Properties predicted by machine learning for real and hypothetical materials.

We ran ML-DFT (r2SCAN) on tetragonal As5Cu4Pd [P4/mmm] and found that its ε2 at 2 eV excluding the intraband (Drude) term is 12.0.
We ran ML-DFT (r2SCAN) on trigonal Ba3Ge4In2Zn2 [P-3m1] and found that its ε2 at 2 eV excluding the intraband (Drude) term is 18.0.
We ran ML-DFT (r2SCAN) on orthorhombic CLa4O3 [Cmmm] and found that its ε2 at 2 eV excluding the intraband (Drude) term is 3.18.
We ran ML-DFT (r2SCAN) on hexagonal C2GaMn3 [P63/mmc] and found that its ε2 at 2 eV excluding the intraband (Drude) term is 25.3.
When trigonal CeCu2KP2 [P-3m1] is calculated with ML-DFT (r2SCAN), the ε2 at 2 eV excluding the intraband (Drude) term is 12.4.
We ran ML-DFT (r2SCAN) on cubic InNiSr [P213] and found that its ε2 at 2 eV excluding the intraband (Drude) term is 15.9.
When rhombohedral C8O8YZr12 [R-3m] is calculated with ML-r2SCAN+U, the ε2 at 2 eV excluding the intraband (Drude) term is 3.38.
We ran ML-DFT (r2SCAN) on tetragonal Ga4Mg5Zn [P4/mmm] and found that its ε2 at 2 eV excluding the intraband (Drude) term is 5.40.
We ran ML-r2SCAN+rVV10 on Ca2La4Bi3N2 [I4/mmm] and found that its ε2 at 2 eV excluding the intraband (Drude) term is 6.41.
We ran ML-DFT (r2SCAN) on rhombohedral CuLa2Zn16 [R3m] and found that its ε2 at 2 eV excluding the intraband (Drude) term is 30.9.
When Sm3FeCo2C6 [Pmm2] is calculated with ML-DFT (r2SCAN), the ε2 at 2 eV excluding the intraband (Drude) term is 15.3.
We ran ML-DFT (r2SCAN) on orthorhombic Au2GaS6Sc11Te2 [Pmma] and found that its ε2 at 2 eV excluding the intraband (Drude) term is 10.2.
We ran ML-r2SCAN+rVV10 on rhombohedral Ga10In8Ni5Sb17 [R3] and found that its ε2 at 2 eV excluding the intraband (Drude) term is 26.5.
We ran ML-r2SCAN+rVV10 on orthorhombic As4PSn3 [Cmmm] and found that its ε2 at 2 eV excluding the intraband (Drude) term is 34.6.
We ran ML-DFT (r2SCAN) on cubic Mg3NbPd2 [P-43n] and found that its ε2 at 2 eV excluding the intraband (Drude) term is 20.3.
We ran ML-DFT (r2SCAN) on Ti6Ga10CoRu12 [Pm] and found that its ε2 at 2 eV excluding the intraband (Drude) term is 25.7.
When tetragonal Al5CoV4 [P4/mmm] is calculated with ML-DFT (r2SCAN), the ε2 at 2 eV excluding the intraband (Drude) term is 21.3.
We ran ML-DFT (r2SCAN) on cubic GaLiSn [F-43m] and found that its ε2 at 2 eV excluding the intraband (Drude) term is 26.0.
When cubic AgBi3O12V4 [Im-3] is calculated with ML-DFT (r2SCAN), the ε2 at 2 eV excluding the intraband (Drude) term is 2.86.
We ran ML-DFT (r2SCAN) on tetragonal PPdTa4 [P4/mmm] and found that its ε2 at 2 eV excluding the intraband (Drude) term is 25.7.
When ScPdGaAu [Cmc21] is calculated with ML-DFT (r2SCAN), the ε2 at 2 eV excluding the intraband (Drude) term is 16.8.
We ran ML-DFT (r2SCAN) on orthorhombic GaO5Pd4 [Ama2] and found that its ε2 at 2 eV excluding the intraband (Drude) term is 8.5.
We ran ML-DFT (r2SCAN) on Ti4ZnFeC2 [P63/mmc] and found that its ε2 at 2 eV excluding the intraband (Drude) term is 16.1.
When monoclinic Ba2CaIrPt3Zn3 [C2/m] is calculated with ML-DFT (r2SCAN), the ε2 at 2 eV excluding the intraband (Drude) term is 15.8.
We ran ML-DFT (r2SCAN) on Ag14P7Pd3S29 [Imm2] and found that its ε2 at 2 eV excluding the intraband (Drude) term is 1.76.
When orthorhombic Ni24P4PbSn3Sr8 [Pmm2] is calculated with ML-DFT (r2SCAN), the ε2 at 2 eV excluding the intraband (Drude) term is 14.6.
We ran ML-DFT (r2SCAN) on trigonal Al6OSc2 [P-3m1] and found that its ε2 at 2 eV excluding the intraband (Drude) term is 27.7.
When rhombohedral Be4CuGePd2SnTc3 [R-3m] is calculated with ML-DFT (r2SCAN), the ε2 at 2 eV excluding the intraband (Drude) term is 19.7.
We ran ML-DFT (r2SCAN) on rhombohedral Ca3Pt2Rh7 [R-3m] and found that its ε2 at 2 eV excluding the intraband (Drude) term is 22.4.
When monoclinic Ca2Fe2In3 [C2/m] is calculated with ML-DFT (r2SCAN), the ε2 at 2 eV excluding the intraband (Drude) term is 17.7.
We ran ML-DFT (r2SCAN) on monoclinic Cr5Ga3V3Zr4 [C2/m] and found that its ε2 at 2 eV excluding the intraband (Drude) term is 23.2.
When hexagonal C2Nb4SZn [P-6m2] is calculated with ML-DFT (r2SCAN), the ε2 at 2 eV excluding the intraband (Drude) term is 16.6.